K3Y2ScS6 (C2/m)
functional: ML-r²SCAN
high-frequency dielectric constant ε∞ (r2SCAN): 4.65